Estimated by a model fitted to DFT

Fe on Hf's site next to Se on O's site in HfO2 (Pca21) was studied in surrogate hybrid DFT (HSE06) (remark: shallow levels aren't counted), where its (4+/2+) level relative to the valence band maximum equals 1.08 eV.
Within ML-hybrid DFT (HSE06), an O monovacancy paired with a Te substitutional on O in cubic Y₂O₃ (Ia-3) is found to have a complex binding energy (energy cost of separating the pair) for (Te_O-V_O)[+] formed from Te_O[0] + V_O[+] of 0.87 eV.